## BL SnCPH3O3
ML-r2SCAN+rVV10 results
remark: this method failed a lab check
work of separation: 0.205 J/m²

## BL RuOCl2
ML-r2SCAN+rVV10 results
remark: this method failed a lab check
work of separation: 0.270 J/m²

## BL AgPAs2O2
ML-r2SCAN+rVV10 results
remark: this method failed a lab check
work of separation: 0.279 J/m²

## BL As3Se4
ML-r2SCAN+rVV10 results
remark: this method failed a lab check
work of separation: 0.317 J/m²

## BL Lu2Te5
ML-r2SCAN+rVV10 results
remark: this method failed a lab check
work of separation: 0.388 J/m²

## BL Ti2PSe2
ML-r2SCAN+rVV10 results
remark: this method failed a lab check
work of separation: 0.374 J/m²

## BL BiS2
ML-r2SCAN+rVV10 results
remark: this method failed a lab check
work of separation: 0.374 J/m²

## BL ThCrSe5
ML-r2SCAN+rVV10 results
remark: this method failed a lab check
work of separation: 0.357 J/m²

## bilayer LiBiH3I
ML-r2SCAN+rVV10 results
remark: this method failed a lab check
work of separation: 0.223 J/m²

## BL SrGe2Se6
ML-r2SCAN+rVV10 results
remark: this method failed a lab check
work of separation: 0.298 J/m²

## BL MnCl(TeH)
ML-r2SCAN+rVV10 results
remark: this method failed a lab check
work of separation: 0.315 J/m²

## BL AuOCl
ML-r2SCAN+rVV10 results
remark: this method failed a lab check
work of separation: 0.257 J/m²

## BL ThLaTe6
ML-r2SCAN+rVV10 results
remark: this method failed a lab check
work of separation: 0.364 J/m²

## bilayer ZrTeS
ML-r2SCAN+rVV10 results
remark: this method failed a lab check
work of separation: 0.283 J/m²

## BL CaHTe
ML-r2SCAN+rVV10 results
remark: this method failed a lab check
work of separation: 0.287 J/m²

## BL PtSO3
ML-r2SCAN+rVV10 results
remark: this method failed a lab check
work of separation: 0.337 J/m²

## bilayer CrCu2S4
ML-r2SCAN+rVV10 results
remark: this method failed a lab check
work of separation: 0.321 J/m²

## BL TcTe2
ML-r2SCAN+rVV10 results
remark: this method failed a lab check
work of separation: 0.329 J/m²

## BL Ta3TeCl7
ML-r2SCAN+rVV10 results
remark: this method failed a lab check
work of separation: 0.242 J/m²

## bilayer AlOBr
ML-r2SCAN+rVV10 results
remark: this method failed a lab check
work of separation: 0.224 J/m²

## BL TaTe2
ML-r2SCAN+rVV10 results
remark: this method failed a lab check
work of separation: 0.413 J/m²

## bilayer Lu2O5
ML-r2SCAN+rVV10 results
remark: this method failed a lab check
work of separation: 0.459 J/m²

## BL SrB2Se6
ML-r2SCAN+rVV10 results
remark: this method failed a lab check
work of separation: 0.353 J/m²

## BL NaB(SeH)4
ML-r2SCAN+rVV10 results
remark: this method failed a lab check
work of separation: 0.271 J/m²